Al1 C1 Gd1 O1 (R-3m), interstitial Gd
functional: ML-r2SCAN with HSE06 band edges
remark: further charges may be stable
(0/1+) defect level above the top of the valence band: 1.2 eV

a-HfO2 with an Ir3Lu metal gate, with 2 interfacial O atoms per nm²
functional: ML-r²SCAN
remark: a learned potential made the glass; this method failed a lab check
metal gate effective work function: 4.3 eV

Ce1 Pu1 S2 Se2 (Fmm2)
functional: ML-r²SCAN
effective mass of a hole (m*h): 0.9 m_0

non-crystalline 52.5Al2O3–16.9Y2O3–30.5SiO2 (mol%)
functional: ML-r²SCAN
remark: a learned potential made the glass
static relative permittivity: 9

YF3 (P63/m), Lu on Y's site
functional: ML-HSE06
remark: further charges may be stable
(1−/0) defect level above the top of the valence band: 8.9 eV

Cu2 Hg3 I2 O4 (I4/mmm)
functional: ML-r2SCAN+U+rVV10
estimated band gap Eg: 0.7 eV

bilayer Nb3WSe8
functional: ML-r2SCAN+rVV10
remark: this method failed a lab check
ideal work of separation: 0.37 J/m2

non-crystalline 75SnO2–25SrO (mol%)
functional: ML-r2SCAN with HSE06's shift
remark: a learned potential made the glass; this method failed a lab check
estimated Tauc band gap: 2.7 eV